ML-r2SCAN predicts that Li6Mg2ZnN4 [P3m1, trigonal] (remark: without LO-TO splitting) has a top zone-centre optical mode of 679 1/cm.